Estimates for ideal, clean interfaces

We ran ML-predicted r2SCAN+rVV10 on P63/mmc NiAs(10-10) on R-3 ZnSnF6(01-12) (remark: this method failed a lab check: work of separation) and found that its separation work is 0.33 J m-2.
We ran ML-predicted r2SCAN+rVV10 on the NbAs(001)/ZnAl2S4(110) interface (remark: this method failed a lab check: work of separation) and found that its separation work is 2.3 J m-2.
When the Mo3Ga(110)/Pd(100) interface is calculated with ML-predicted r2SCAN+rVV10, the separation work is 4.78 J m-2.
We ran ML-predicted r2SCAN+rVV10 on Pm-3m LuPd(110) on P6/mmm SrPd5(0001) and found that its separation work is 4.01 J m-2.
When the Mo(110)/InS(100) interface is calculated with ML-predicted r2SCAN+rVV10 (remark: this method failed a lab check: work of separation), the separation work is 2.46 J m-2.
When the CaCrO4(101)/SnS(100) interface is calculated with ML-predicted r2SCAN+rVV10, the separation work is 0.41 J m-2.
When the ZrW2(110)/Cu2ZnGeS4(110) interface is calculated with ML-predicted r2SCAN+rVV10 (remark: this method failed a lab check: work of separation), the separation work is 3.18 J m-2.
When the V2GaC(10-10)/V(110) interface is calculated with ML-predicted r2SCAN+rVV10, the separation work is 3.99 J m-2.
We ran ML-predicted r2SCAN+rVV10 on the ZrGe2(001)/NiSb(10-10) interface and found that its separation work is 1.35 J m-2.
We ran ML-predicted r2SCAN+rVV10 on Ir(001) on TaN-ended TaN(10−11) (tungsten carbide structure) (remark: this method has passed no lab check, and failed one on pairs that react) and found that its ideal work of separation (W_sep) is 4.65 J m-2.
We ran ML-predicted r2SCAN+rVV10 on CoAl(110) on ZnAl2O4(001) (spinel structure) (remark: this method failed a lab check: a work of adhesion's change between two substrates) and found that its ideal work of separation (W_sep) is 1.28 J m-2.
We ran ML-predicted r2SCAN+rVV10 on the Cu(111)/BaBr2(100) interface (remark: this method failed a lab check: work of separation) and found that its separation work is 0.5 J m-2.
We ran ML-predicted r2SCAN+rVV10 on the PdTe(0001)/BaO2(110) interface (remark: this method failed a lab check: work of separation) and found that its separation work is 0.62 J m-2.
We ran ML-predicted r2SCAN+rVV10 on the PtTe(0001)/Pb(100) interface and found that its separation work is 0.76 J m-2.
When the TiGe2(001)/Cu(111) interface is calculated with ML-predicted r2SCAN+rVV10, the separation work is 2.92 J m-2.
When P-4m2 InGaAs2(100) [zincblende (110)] on P-62m SrP(10-10) is calculated with ML-predicted r2SCAN+rVV10, the separation work is 1.07 J m-2.
We ran ML-predicted r2SCAN+rVV10 on the Ir2Si(001)/Pd5B2(100) interface and found that its separation work is 3.24 J m-2.
When Cmcm CaTi2O4(021) on C2/m Sb2AsS2(20-1) is calculated with ML-predicted r2SCAN+rVV10 (remark: this method failed a lab check: work of separation), the separation work is 1.72 J m-2.
When the TaSe3(10-1)/NiSb(0001) interface is calculated with ML-predicted r2SCAN+rVV10, the separation work is 1.31 J m-2.
We ran ML-predicted r2SCAN+rVV10 on the Po(100)/ZrN(100) interface and found that its separation work is 1.77 J m-2.
When the Mo5Ge3(101)/ZrIr3(111) interface is calculated with ML-predicted r2SCAN+rVV10, the separation work is 4.37 J m-2.
We ran ML-predicted r2SCAN+rVV10 on the PrH2(110)/AuSn(0001) interface and found that its separation work is 1.94 J m-2.
We ran ML-predicted r2SCAN+rVV10 on Fm-3m Pd(111) on P2/c MgWO4(010) (remark: this method failed a lab check: work of separation) and found that its separation work is 0.83 J m-2.
When the Pt(100)/GeAsSe(001) interface is calculated with ML-predicted r2SCAN+rVV10 (remark: this method failed a lab check: work of separation), the separation work is 1.85 J m-2.
We ran ML-predicted r2SCAN+rVV10 on a Pb(001)/ZnF2(110) stack (remark: this method failed a lab check: a work of adhesion's change between two substrates) and found that its ideal work of separation (W_sep) is 0.44 J m-2.
When P6/mmm YB2(10-11) on Pbcm TlF(100) is calculated with ML-predicted r2SCAN+rVV10 (remark: this method failed a lab check: work of separation), the separation work is 0.85 J m-2.
We ran ML-predicted r2SCAN+rVV10 on the trigonal SiO2(01-11)/PbS(110) interface and found that its separation work is 0.59 J m-2.
When Fm-3m Ag(100) on P-421m BaTe3(100) is calculated with ML-predicted r2SCAN+rVV10 (remark: this method failed a lab check: work of separation), the separation work is 1.12 J m-2.
When the RbI(100)/rhombohedral LaAlO3(10-14) interface is calculated with ML-predicted r2SCAN+rVV10, the separation work is 0.37 J m-2.
When I4/mmm Pt2Si(101) on R-3m KLaO2(10-14) is calculated with ML-predicted r2SCAN+rVV10 (remark: this method failed a lab check: work of separation), the separation work is 1.04 J m-2.
When an Ag(001)/β-gallia-type Ga2O3(010) stack is calculated with ML-predicted r2SCAN+rVV10 (remark: this method failed a lab check: a work of adhesion's change between two substrates), the ideal work of separation (W_sep) is 1.33 J m-2.
When the Bi(0001)/Be2C(111) interface is calculated with ML-predicted r2SCAN+rVV10 (remark: this method failed a lab check: work of separation), the separation work is 0.39 J m-2.